ML estimates (not simulated directly)

Ca3Ta4V2O18 (P31m) by ML-r2SCAN → hole density of states mass 8.2 m_e
SrCoClO$_6$ (P312) by ML-r2SCAN shifted to the HSE06 gap → refractive index at 589 nm 1.97